Output of a DFT surrogate for real and hypothetical materials.

Fe25Te6As5Se4 in I4/mmm, (001) surface | ML-r2SCAN+rVV10 | direction-averaged surface stress (tensile positive) 0.13 N/m
In4NiC2 in Cmcm, (100) surface | ML-r2SCAN | direction-averaged surface stress (tensile positive) 0.56 N/m
monoclinic Np<sub>6</sub>O<sub>5</sub>F(10-1) surface in C2/m | ML-r2SCAN | direction-averaged surface stress (tensile positive) 1.20 N/m
orthorhombic barium nickel silicide BaNi<sub>2</sub>Si<sub>2</sub>(110) surface in Cmcm | ML-r2SCAN | direction-averaged surface stress (tensile positive) 0.58 N/m
monoclinic Sr<sub>2</sub>P<sub>3</sub>O<sub>9</sub>(10-1) surface in P2<sub>1</sub> | ML-r2SCAN | direction-averaged surface stress (tensile positive) 0.43 N/m
NdGa3(BO3)4 in R32, (10-11) surface | ML-r2SCAN | direction-averaged surface stress (tensile positive) 1.51 N/m
Ba6Sc4AuN in P21, (012) surface | ML-r2SCAN | direction-averaged surface stress (tensile positive) 0.20 N/m
Fe2VTe4 in C2/m, (011) surface | ML-r2SCAN | direction-averaged surface stress (tensile positive) 0.32 N/m